Estimates for ideal, clean interfaces

{"compound": "BaZrN2(001)/As2Se3(010) stack", "method": "ML-r²SCAN+rVV10", "work per unit area to separate the interface into two free surfaces [J/m²]": 0.58}